AlₓGa₁₋ₓN (x = 0.1875)/In₀.₀₆₂₅Al₀.₀₆₂₅Ga₀.₈₇₅N interface on a (0001) GaN substrate | ML-HSE06 with spin–orbit coupling (remark: this method failed a lab check) | electron barrier from the first layer into the second layer: -0.32 eV
In₀.₃₇₅Ga₀.₆₂₅As₀.₈₁₂₅P₀.₁₈₇₅/InₓAl₁₋ₓAs (x = 0.5625) interface on a (001) Al₀.₉₃₇₅Ga₀.₀₆₂₅As substrate | ML-HSE06 with spin–orbit coupling (remark: this method failed a lab check) | electron barrier from the first layer into the second layer: 0.26 eV